Surrogate-model predictions (not calculations):

We ran ML-r2SCAN+rVV10 with HSE06 band edges on the TiO2-terminated BaTiO₃(001)/Cu(111) interface and found that its ΦBn is 0.0 eV. We ran ML-r2SCAN+rVV10 with HSE06 band edges on the AlPO₄(10−12)/Li(110) interface and found that its ΦBn is 1.7 eV. We ran ML-r2SCAN+rVV10 with HSE06 band edges on the Sr-terminated SrHfO₃(101)/Sb(0001) interface and found that its ΦBn is 3.8 eV. When the NaF(110)/Ru(0001) interface is calculated with ML-r2SCAN+rVV10 with HSE06 band edges, the ΦBn is 3.6 eV. When the GaN(11−20)/RuAl(110) interface is calculated with ML-r2SCAN+rVV10 with HSE06 band edges, the ΦBn is 1.3 eV. We ran ML-r2SCAN+rVV10 with HSE06 band edges on Cd(0001) on AlN(11−20) (wurtzite structure) and found that its ΦBn is 2.7 eV. When the PbWO₄(101)/TiN(001) interface is calculated with ML-r2SCAN+rVV10 with HSE06 band edges, the ΦBn is 0.8 eV. When the Si-terminated La₂SiO₅(010)/In(101) interface is calculated with ML-r2SCAN+rVV10 with HSE06 band edges, the ΦBn is 2.0 eV. When the corundum-structured Ga₂O₃(11−20)/Cu₃Au(111) interface is calculated with ML-r2SCAN+rVV10 with HSE06 band edges, the ΦBn is 0.8 eV. We ran ML-r2SCAN+rVV10 with HSE06 band edges on the Si-terminated La₂SiO₅(010)/CuZn(110) interface and found that its ΦBn is 2.3 eV. When Bi(0001) on InTaO4(−111) (wolframite structure) is calculated with ML-r2SCAN+rVV10 with HSE06 band edges, the ΦBn is 2.0 eV. When Cu3Au(111) on Ta3N5(011) (pseudobrookite structure) is calculated with ML-r2SCAN+rVV10 with HSE06 band edges, the ΦBn is 0.1 eV. When Tl(0001) on HfO2(001) (tetragonal zirconia structure) is calculated with ML-r2SCAN+rVV10 with HSE06 band edges, the ΦBn is 1.3 eV. We ran ML-r2SCAN+rVV10 with HSE06 band edges on the SrHfO₃(001)/Cu(001) interface and found that its ΦBn is 2.0 eV. When the ThO₂(111)/CuAu(101) interface is calculated with ML-r2SCAN+rVV10 with HSE06 band edges, the ΦBn is 2.9 eV. When the LiCl(110)/CuZn(110) interface is calculated with ML-r2SCAN+rVV10 with HSE06 band edges, the ΦBn is 4.1 eV. We ran ML-r2SCAN+rVV10 with HSE06 band edges on the PbO(001)/W(110) interface and found that its ΦBn is 0.6 eV. When the SrF₂(111)/CuZn(110) interface is calculated with ML-r2SCAN+rVV10 with HSE06 band edges, the ΦBn is 3.6 eV. When the baddeleyite-structured ZrO₂(001)/Sn(100) interface is calculated with ML-r2SCAN+rVV10 with HSE06 band edges, the ΦBn is 1.2 eV. When the NaTaO₃(010)/CuZn(110) interface is calculated with ML-r2SCAN+rVV10 with HSE06 band edges, the ΦBn is 0.6 eV. We ran ML-r2SCAN+rVV10 with HSE06 band edges on the LaOBr(001)/Rh(001) interface and found that its ΦBn is 1.7 eV. We ran ML-r2SCAN+rVV10 with HSE06 band edges on the Hf-terminated SrHfO₃(010)/Pb(001) interface and found that its ΦBn is 2.5 eV. When Al(001) on Ta3N5(011) (pseudobrookite structure) is calculated with ML-r2SCAN+rVV10 with HSE06 band edges, the ΦBn is 0.1 eV. When Re(0001) on ThO2(111) (fluorite structure) is calculated with ML-r2SCAN+rVV10 with HSE06 band edges, the ΦBn is 2.3 eV.